# Approximate values from a learned model for known or invented materials (not first-principles results)

ML-r²SCAN run on Li2Al2SnSi3O12 (P1) finished: estimated bandgap = 4.7 eV
ML-r2SCAN+rVV10 run on Sb2OS2 (C2/m) finished: CBM effective mass = 0.4 m_0
ML-r2SCAN+U run on Ni3MnFeGaO8 (R3m), (01-15) surface finished: surface energy = 1.6 J/m²
ML-r²SCAN run on Y₁₀Ga₃Co₂Sn₅ (Immm, #71) finished: enthalpy of formation = -0.7 eV/atom
ML-r²SCAN run on ZnAl₁₀O₁₆ (Cm, #8) finished: modulus of elasticity in shear = 113 GPa
ML-r2SCAN+rVV10 with HSE06 band edges run on P-3m1 Ta2C(0001) on R-3m KLaO2(10-14) (remark: this method failed a lab check) finished: Schottky barrier height for electrons = 1.2 eV
an ML model of the study of a defect (r2SCAN+rVV10, against HSE06's band edges) run on Dy3S2Cl5 (Pnma), interstitial H (remark: further charges may be stable) finished: formation energy of the defect with the Fermi level at mid-gap, under growth conditions that favour it = 1.7 eV
ML-HSE06 run on CoHf₂O₅ (Cmcm, #63) finished: enthalpy of formation = -3.1 eV/atom
ML-r2SCAN+rVV10 run on InP2S6 (R3) finished: bulk modulus B = 24 GPa
ML-r²SCAN run on NaMg₂F₆ (C2/m, #12) finished: effective mass of holes = 10 m_0
ML-r2SCAN+rVV10 with HSE06 band edges run on Al₂Si₄O₁₁ (P1̄, #2), Al self-interstitial, defect formation energy minimized over growth conditions (remark: further charges may be stable) finished: formation energy (E_F = E_g/2) = 4.0 eV
ML-r2SCAN+rVV10 run on glassy In₀.₆₃Sn₀.₃₇O₁.₆₈₅ (remark: a learned potential made the glass) finished: formation energy per atom = -1.8 eV/atom
ML-RPBE run on RhPdPt(103) slab (I4mm, #107) finished: DFT (RPBE) adsorption energy for H* = -0.4 eV
ML-r²SCAN run on Ti₇Cd₃C₄ (R3̄m, #166) finished: average linear thermal expansivity at T = 300 K = 8 10⁻⁶/K
ML-r²SCAN run on ZrMn₂Si₂ (I4/mmm, #139), neutral Mn-site vacancy, in the manganese-rich limit finished: formation enthalpy = 1.9 eV
ML-r2SCAN+rVV10 run on monolayer h-BN on VSe2 finished: W_ad (unrelaxed) = 0.3 J/m²
an ML model of the study of adsorption in HSE06 (starting from r2SCAN's structures) run on IrNi₃Sb₄(101̄1) slab (P3̄m1, #164) finished: E_ads(H) from HSE06 = -0.2 eV
ML-r2SCAN+rVV10 run on glassy Ca₂₅Se₁₃Si₅₂Te₁₀ (remark: a learned potential made the glass) finished: formation energy per atom = -0.5 eV/atom
ML-r²SCAN run on interface between VPt₂ and In₂AsP (110) finished: interfacial energy per unit area (γ_int) = 0.7 J/m²
ML-r²SCAN run on interface between HfPd₃ and InAs (001) finished: interfacial energy per unit area (γ_int) = 1.1 J/m²
ML-r2SCAN+rVV10 with HSE06 band edges run on body-centered cubic Nb (100)/bixbyite Dy₂O₃ (110) stack (remark: this method failed a lab check; 4f levels left out) finished: Schottky barrier height for electrons = 1.1 eV
ML-r²SCAN run on Pa₄V₅O₁₈ (Pmm2, #25) finished: modulus of elasticity in shear = 83 GPa
ML-r²SCAN run on Mg₄ZrN₄ (Cmcm, #63) finished: clamped-ion permittivity ε_∞ computed with the r2SCAN functional = 5.5
ML-r2SCAN with hybrid band edges run on a-La₀.₆Ga₀.₄O₁.₅/4H-SiC (remark: a learned potential made the glass; this method failed a lab check) finished: conduction band offset (CBO, La₀.₆Ga₀.₄O₁.₅ minus 4H-SiC) = 0.1 eV
ML-r²SCAN run on Rb₄SnPu₃O₈ (R3̄m, #166) finished: estimated bandgap = 0.0 eV
ML-r²SCAN run on BaIn₂O₄ (P3, #143), neutral Ba-site vacancy, in the barium-rich limit finished: formation enthalpy = 9.6 eV
ML-r²SCAN run on CaSc₄Ac₂GeBi (C2/m, #12) finished: estimated bandgap = 0.0 eV
an ML model of a learned potential run on glassy Mg₀.₇₃Sr₀.₂₇O finished: mass density = 3.5 g/cm³
ML-r2SCAN+rVV10 run on Sr₂CaMoO₆(112̄) slab (P2₁/c, #14) finished: surface energy = 1.2 J/m²
ML-r²SCAN run on glassy Sr₀.₅₃Si₀.₃₆La₀.₁₁OxNy (N/(N+O) = 0.17) (remark: a learned potential made the glass) finished: formation energy per atom = -2.9 eV/atom
ML-HSE06 run on ordered CdTe₀.₇₅Se₀.₂₅ (R3m, #160), H at an interstitial site (remark: further charges may be stable) finished: acceptor ionization energy (0/1-) = 1.2 eV
ML-r2SCAN+U and HSE06 run on Sc₂Ge(P₂O₇)₂ (C2/c, #15) finished: ε_s = 10